Machine-learning estimates, not calculations

monoclinic HfO2, interstitial F atom as a nearest neighbour of an extra N atom between lattice sites by ML-predicted HSE06 (remark: shallow levels aren't counted) → ε(+3/+2) above the valence band maximum 0.38 eV